Estimated by a model fitted to DFT

We ran estimated r2SCAN+rVV10 on a cubic TbMg (100)/cubic LaZn (111) stack and found that its work of separation is 2.06 J/m².

We ran estimated r2SCAN+rVV10 on a cubic CuAu$_{3}$ (100)/orthorhombic KO (111) stack (remark: this method failed a lab check: work of separation) and found that its work of separation is 0.59 J/m².